Estimates, from a fitted model

Columns: ML-estimated melting temperature T_m [kelvin]; ML-estimated highest phonon frequency [cm⁻¹]; ML-estimated volume per atom V₀ [Å³]; ML-estimated θ_D [K]
O3PPb = 1200 1089 14.62 269
Nb7V3 = 2200 264 16.89 288
SnGeP2 = 910 360 21.5 289
InCl3 (indium(III) chloride) = 680 309 26.5 166
Cl3CsPt = 720 346 29.5 123
InLaS3 = 1500 338 22.9 277
Cs4Rb2InOs2Br17 = 720 252 35.3 109
AsHf4Te8 = 1600 200 28.7 181
Cu5Au2 = 1200 224 13.33 274
Rh2Sc = 1900 287 16.02 347
F2 [P63/mmc] = 76 1116 15.11 156
CuP2SbSe6 = 740 452 24.5 176
Ba0.57Cd0.43F2 = 1300 413 16.24 281
Br2CaO6 = 730 842 15.42 280
H4KO5P = 640 2952 11.10 356
BaHo2K2O12Tc2 = 1400 944 15.79 309
Cu3I2Zr2 = 1300 241 21.1 212
CaCu2O4Sn [Ama2] = 1500 695 13.75 338
Al4Yb = 1300 334 20.1 349
As3Rb4 = 870 228 36.7 152
Na7ReTe3O16 = 1100 845 12.51 386
In2Rh3Se2 = 1300 272 18.61 265
ClO (chlorine monoxide) = 160 908 21.2 151
AlY2 = 1400 248 26.6 292